Machine-learning estimates, not calculations

polar orthorhombic hafnium(IV) oxide (space group Pca21), defect pair of Ti on the Hf site and W on the Hf site
functional: ML-predicted hybrid DFT (HSE06)
association energy ((Ti_Hf-W_Hf) (q = -2) formed from Ti_Hf (q = -1) + W_Hf (q = -1), energy released on pairing): 0.02 eV

monoclinic gallium sesquioxide, defect pair of Ca on the Ga site and Si on the Ga site
functional: ML-hybrid DFT (HSE06)
association energy (neutral pair from neutral constituents, energy released on pairing): 3.98 eV

wurtzite gallium mononitride, defect pair of W on the Ga site and interstitial H
functional: ML-predicted hybrid DFT (HSE06)
association energy (Fermi level at the valence band maximum, energy released on pairing): -1.2 eV

theta-aluminum(III) oxide (space group C2/m), defect pair of B on the Al site and interstitial F
functional: ML-estimated hybrid DFT (HSE06)
association energy (Fermi level at the valence band maximum, energy released on pairing): 0.49 eV